Estimated by a model fitted to DFT

| crystal | case | method | binding energy (positive if they attract) (H_i(+1) + Na_i(+1) → H_i–Na_i(+2)) [eV] |
|---|---|---|---|
| 4H-carborundum | complex formed by H at an interstitial site and Na at an interstitial site | ML-predicted hybrid DFT (HSE06) | -0.08 |